Surrogate-model predictions (not first-principles results):

Calculations on Zn3FeRu2O9 (#164) with ML-r2SCAN+U shifted to the HSE06 gap yield a birefringence at long wavelengths of 0.10.